Estimates, from a fitted model

Columns: ML-estimated band gap [eV]; ML-estimated melting temperature [K]
P21/c Ba2Sb2Se3O2 1.8 1156
K2YbBr5 3.1 916
AgZn2InSe4 1.4 1333
K0.3P2Rb0.7S6Sb 2.8 777
R-3m Cs0.25K0.75HoS2 3.8 1874
As4Cd 0.71 878
Ga2Te1.2Se1.8 1.8 1178
CeBiSeICl3 2.0 947
Cu2O0.36N0.64 1.6 1232
Mg2VSbO6 3.1 1661
Cu2.05Mn0.98Sn0.891Si0.099S4 1.7 1160
C2/c Na2Cd2S3 2.7 1159
Ag4HgSi2O7 2.3 1087
CdGa8Te13 1.3 1068
Pr2Sn2Se7 0.9 1268
TlBiSb4Te4Se4 0.37 845
In0.29Ga0.7As0.71P0.3 1.5 1273
PrRbSeO5 4.4 1299
Ce5AgS8 1.9 1982
Na2Ga2Sn0.8Hf0.2S6 2.8 1001
CaIF 6.2 1148
Cs3Sb0.39Bi1.61Cl9 2.9 931
Fd-3m Zn0.7Mn0.3Fe2O4 1.7 1681
Ru0.98Ge0.02S1.95 1.4 1902